Estimated by a model fitted to DFT

## hexagonal GaN, gallium-on-nitrogen antisite adjacent to a manganese substitutional on gallium
surrogate HSE06 results
remark: shallow levels aren't counted
charge-state transition level (2+/+) referenced to the VBM: 1.3 eV

## polar orthorhombic HfO2 (space group Pca21, No. 29), rhenium substitutional on hafnium adjacent to interstitial lithium
estimated HSE06 results
remark: shallow levels aren't counted
charge-state transition level (2-/3-) referenced to the VBM: 5.15 eV

## hexagonal La2O3 (space group P-3m1), C on O's site next to C on O's site
ML-predicted HSE06 results
remark: shallow levels aren't counted
charge-state transition level (2+/0) referenced to the VBM: 3.38 eV

## diamond cubic Si (space group Fd-3m, No. 227), substitutional germanium adjacent to substitutional platinum
estimated HSE06 results
remark: shallow levels aren't counted
charge-state transition level (+/0) referenced to the VBM: 0.34 eV

## monoclinic ZrO2 (space group P21/c), vacancy of O next to interstitial N
ML-predicted HSE06 results
remark: shallow levels aren't counted
charge-state transition level (-/2-) referenced to the VBM: 4.92 eV

## alpha-Al2O3, silver substitutional on aluminum adjacent to interstitial carbon
ML-estimated HSE06 results
remark: shallow levels aren't counted
charge-state transition level (2-/3-) referenced to the VBM: 6.08 eV

## 4H-SiC, platinum substitutional on carbon adjacent to a vanadium substitutional on silicon
ML-HSE06 results
remark: shallow levels aren't counted
charge-state transition level (+/0) referenced to the VBM: 1.63 eV

## zinc-blende Si0.5Ge0.5, gallium substitutional on silicon adjacent to a ruthenium substitutional on germanium, ordered alloy
ML-predicted HSE06 results
remark: shallow levels aren't counted
charge-state transition level (+/0) referenced to the VBM: 0.71 eV

## β-Si3N4, indium substitutional on silicon adjacent to interstitial oxygen
surrogate HSE06 results
remark: shallow levels aren't counted
charge-state transition level (+/0) referenced to the VBM: 0.15 eV

## zinc-blende InP, gallium substitutional on phosphorus adjacent to a manganese substitutional on indium
ML-estimated HSE06 results
remark: shallow levels aren't counted
charge-state transition level (3+/+) referenced to the VBM: 0.16 eV

## tungstenite (WS2) (space group P63/mmc, No. 194), sulfur vacancy defect adjacent to interstitial copper
estimated HSE06 results
remark: shallow levels aren't counted
charge-state transition level (+/0) referenced to the VBM: 0.37 eV

## bixbyite In2O3, sodium substitutional on indium adjacent to a silicon substitutional on indium
ML-predicted HSE06 results
remark: shallow levels aren't counted
charge-state transition level (0/-) referenced to the VBM: 0.99 eV

## quartz (SiO2) (space group P3221, No. 154), interstitial carbon adjacent to interstitial hydrogen
ML-estimated HSE06 results
remark: shallow levels aren't counted
charge-state transition level (3+/+) referenced to the VBM: 1.09 eV

## hexagonal BN, silicon substitutional on boron adjacent to interstitial cobalt
estimated HSE06 results
remark: shallow levels aren't counted
charge-state transition level (0/-) referenced to the VBM: 5.36 eV

## 2H-AlN, iron substitutional on aluminum adjacent to a sulfur substitutional on nitrogen
estimated HSE06 results
remark: shallow levels aren't counted
charge-state transition level (+/0) referenced to the VBM: 2.45 eV

## monoclinic Ga2O3, aluminum substitutional on gallium adjacent to a copper substitutional on gallium
surrogate HSE06 results
remark: shallow levels aren't counted
charge-state transition level (+/0) referenced to the VBM: 0.59 eV

## HfZrO4 (space group Pc), Be on Hf's site next to In on Hf's site, an ordered alloy
surrogate HSE06 results
remark: shallow levels aren't counted
charge-state transition level (0/-) referenced to the VBM: 1.01 eV

## MgO (space group Fm-3m), Ge on Mg's site next to Ti on Mg's site
ML-predicted HSE06 results
remark: shallow levels aren't counted
charge-state transition level (0/-) referenced to the VBM: 5.82 eV

## InGaZnO4 (space group P2/m, No. 10), beryllium substitutional on zinc adjacent to a strontium substitutional on gallium, ordered alloy
ML-HSE06 results
remark: shallow levels aren't counted
charge-state transition level (2+/+) referenced to the VBM: 0.05 eV

## cubic diamond (C), single vacancy adjacent to interstitial nickel
ML-estimated HSE06 results
remark: shallow levels aren't counted
charge-state transition level (-/2-) referenced to the VBM: 4.8 eV

## B4 ZnO, oxygen vacancy defect adjacent to interstitial zinc
ML-predicted HSE06 results
remark: shallow levels aren't counted
charge-state transition level (4+/2+) referenced to the VBM: 0.42 eV

## rutile SnO2 (space group P42/mnm, No. 136), barium substitutional on tin adjacent to a potassium substitutional on tin
ML-HSE06 results
remark: shallow levels aren't counted
charge-state transition level (4-/5-) referenced to the VBM: 2.61 eV

## romarchite (SnO), carbon substitutional on tin adjacent to a strontium substitutional on tin
surrogate HSE06 results
remark: shallow levels aren't counted
charge-state transition level (2+/0) referenced to the VBM: 0.21 eV

## zinc-blende GaAs (space group F-43m), vacancy of Ga next to interstitial vanadium (V, which isn't a vacancy)
ML-estimated HSE06 results
remark: shallow levels aren't counted
charge-state transition level (0/-) referenced to the VBM: 0.34 eV

## rutile TiO2 (space group P42/mnm), I on O's site next to Li on Ti's site
ML-HSE06 results
remark: shallow levels aren't counted
charge-state transition level (2+/0) referenced to the VBM: 0.83 eV

## alpha-quartz GeO2, arsenic substitutional on germanium adjacent to a magnesium substitutional on germanium
ML-HSE06 results
remark: shallow levels aren't counted
charge-state transition level (2+/+) referenced to the VBM: 0.31 eV